Estimates only: a machine-learned model predicted what each named method would give, and no value below is a calculation or measurement. Some random noise has been added.

System: interstitial Cr located at the SiGe(001)/PdIn boundary (remark: an idealized interface); functional: ML-r2SCAN; interface segregation energy (referenced to the dopant inside the semiconductor, negative if the best interface site attracts it): -1.07 eV.
Entry for one Ag atom in an interstitial position at the plane of contact between NbGe2 and Si(110) (remark: an idealized interface): ML-r2SCAN segregation energy (energy change on moving the dopant from inside the semiconductor to its most stable interface site) = -2.3 eV.
Note that the ML-r2SCAN segregation energy per atom (most stable interface position minus a position inside the semiconductor) for a substitutional Be atom at the interface that SiGe(110) forms with Mo (remark: an idealized interface) is -1.1 eV.
When an interface between Pb (fcc) and Si(110) containing a single S interstitial (remark: an idealized interface) is treated with ML-r2SCAN, the best-site segregation energy (interface minus semiconductor interior) is -3.16 eV.
[ML-r2SCAN] The segregation energy (negative when the best interface site is more stable than a site inside the semiconductor) for the Ni2Si/SiGe(001) interface with one Pd atom in an interstitial position (remark: an idealized interface) is -1.8 eV.
Within the ML-r2SCAN approximation, the best-site segregation energy (interface minus semiconductor interior) for a single Mo interstitial at the SiGe(110) face beneath a layer of La (remark: an idealized interface) takes the value -1.4 eV.
ML-r2SCAN | Nb at an interstitial site at the interface that Si(111) forms with Sn (white tin) (remark: an idealized interface) | bulk-to-interface transfer energy (dopant energy at the best interface site minus that in the semiconductor) | -1.2 eV
Going by ML-r2SCAN, the segregation energy (negative when the best interface site is more stable than a site inside the semiconductor) for an interstitial Au atom at the interface of Ge(001) with an overlayer of ScSb (relaxed from COD 1527139) (remark: an idealized interface) should be about -2.3 eV.
Here the interface segregation energy (referenced to the dopant inside the semiconductor, negative if the best interface site attracts it) for Se substituting for Si at the interface of Si(001) with an overlayer of Gd (hcp) (remark: an idealized interface) is given by ML-r2SCAN as -4.6 eV.
The segregation energy (energy change on moving the dopant from inside the semiconductor to its most stable interface site) obtained with ML-r2SCAN for a substitutional As atom at the interface that Si(111) forms with Ni3Ge (remark: an idealized interface) is -0.68 eV.
At the ML-r2SCAN level, the solute segregation energy (energy with the dopant at its preferred interface site less that with it in the semiconductor) for the Mo interstitial at the boundary between SiGe(001) and a film of Pd3P (remark: an idealized interface) is -2.5 eV.
Our ML-r2SCAN estimate of the segregation energy per atom (most stable interface position minus a position inside the semiconductor) for a single Mg atom replacing Si at the plane of contact between NiAs2 and Si(001) (remark: an idealized interface) is -2.6 eV.
We consider Te at a site normally held by Si at the junction of NbGe2 and Si(110) (remark: an idealized interface), for which the ML-r2SCAN solute segregation energy (energy with the dopant at its preferred interface site less that with it in the semiconductor) is about -2.48 eV.
Note that the ML-r2SCAN solute segregation energy (energy with the dopant at its preferred interface site less that with it in the semiconductor) for a single Pt interstitial at the amorphous Zr0.9Y0.1O1.95/Si(001) interface (remark: an idealized interface; a learned potential made the glass) is -0.45 eV.
In ML-r2SCAN, the segregation energy (dopant energy at the best interface site minus that inside the semiconductor) associated with one Nb atom in an interstitial position at an interface site in the Sb/Si(111) stack (remark: an idealized interface) is about -0.7 eV.
Question: For As at a site normally held by Ge at the interface of LaGe (relaxed from COD 7222537) on Ge(001) (remark: an idealized interface), what is the best-site segregation energy (interface minus semiconductor interior) in ML-r2SCAN? Answer: about -1.7 eV.
